Estimates for ideal, clean interfaces

* K2PtS2(001) deposited on wurtzite CuI(10-10): estimated r2SCAN+rVV10 work of separation 0.4 J/m²
* CaAg(010) deposited on Hf(10-10): estimated r2SCAN+rVV10 work of separation 2 J/m²
* LaAsTe(101) deposited on ZnGa2O4(100): estimated r2SCAN+rVV10 work of separation 1.3 J/m²
* BaSnO3(110) deposited on BiFeO3(11-20): estimated r2SCAN+rVV10 work of separation 3 J/m²
* TiSi2(010) (Cmcm) deposited on VTc(111): estimated r2SCAN+rVV10 work of separation 5.3 J/m²
* tetragonal MoO2(100) deposited on GaPO4(0001): estimated r2SCAN+rVV10 (remark: this method failed a lab check: work of separation) work of separation 1.5 J/m²
* NbAu2(10-10) deposited on FeF2(101): estimated r2SCAN+rVV10 (remark: this method failed a lab check: work of separation) work of separation 2.4 J/m²
* ScS(100) deposited on AlB2-type YSi2(10-11): estimated r2SCAN+rVV10 work of separation 0.9 J/m²
* Fddd TiSi2(001) on P6222 NbGe2(0001): estimated r2SCAN+rVV10 work of separation 4.3 J/m²
* NbIr3(110) deposited on Ni3P(110): estimated r2SCAN+rVV10 work of separation 3.8 J/m²
* RuO2(101) deposited on Co2MnGe(100): estimated r2SCAN+rVV10 work of separation 3.2 J/m²
* Pt2Ge(11-21) deposited on SrHg(111): estimated r2SCAN+rVV10 work of separation 2.1 J/m²
* Tc(0001) deposited on YI3(0001): estimated r2SCAN+rVV10 (remark: this method failed a lab check: work of separation) work of separation 0.5 J/m²
* MnGa(001) deposited on YAlO3(001): estimated r2SCAN+rVV10 (remark: this method failed a lab check: work of separation) work of separation 1.6 J/m²
* I4/mcm Nb5Si3(101) on Fm-3m Co(110): estimated r2SCAN+rVV10 work of separation 4.2 J/m²
* Fm-3m NdN(100) on P-3m1 Tm2O2S(01-11): estimated r2SCAN+rVV10 work of separation 1.6 J/m²
* P63mc PbI2(0001) [4H polytype] on Fm-3m NaCl(100): estimated r2SCAN+rVV10 work of separation 0.2 J/m²
* Bi2Sn2O7(110) deposited on Sr2GeSe4(010): estimated r2SCAN+rVV10 work of separation 0.9 J/m²
* Ca(001) coating on TiSi(210) (FeB structure): estimated r2SCAN+rVV10 (remark: this method has passed no lab check, and failed one on pairs that react) work of separation 1.8 J/m²
* Ir(110) deposited on Ca4As2O(101): estimated r2SCAN+rVV10 (remark: this method failed a lab check: work of separation) work of separation 2.4 J/m²
* VB(010) deposited on CuSbS2(001): estimated r2SCAN+rVV10 (remark: this method failed a lab check: work of separation) work of separation 2.9 J/m²
* Ti(0001) coating on WSi-terminated W5Si3(110) (W5Si3 structure): estimated r2SCAN+rVV10 (remark: this method has passed no lab check, and failed one on pairs that react) work of separation 5 J/m²
* VN(100) deposited on monoclinic ZrO2(11-1): estimated r2SCAN+rVV10 (remark: this method failed a lab check: work of separation) work of separation 1.6 J/m²
* Au(111) coating on ZnTiO3(0001) (ilmenite structure): estimated r2SCAN+rVV10 (remark: this method failed a lab check: a work of adhesion's change between two substrates) work of separation 0.9 J/m²
* P63/mmc Ta2GaC(0001) on Pm-3m ZrRh3(110): estimated r2SCAN+rVV10 work of separation 5.7 J/m²
* Na2Te(111) deposited on Ba2Bi2O5(10-1): estimated r2SCAN+rVV10 work of separation 0.5 J/m²
* HoTl(110) deposited on α-W(100): estimated r2SCAN+rVV10 work of separation 3.8 J/m²
* hexagonal BN(0001) deposited on CaCrO4(100): estimated r2SCAN+rVV10 work of separation 0.3 J/m²
* I4/mcm CoSn2(110) on Fd-3m C(111): estimated r2SCAN+rVV10 (remark: this method failed a lab check: work of separation) work of separation 3.1 J/m²
* HfW2(110) deposited on RbNdSe2(10-14): estimated r2SCAN+rVV10 (remark: this method failed a lab check: work of separation) work of separation 1.7 J/m²
* Pnma NiSi(011) on I41/a ZrGeO4(112): estimated r2SCAN+rVV10 (remark: this method failed a lab check: work of separation) work of separation 1.9 J/m²
* Mo3Ge(110) deposited on LaCd(111): estimated r2SCAN+rVV10 work of separation 3.1 J/m²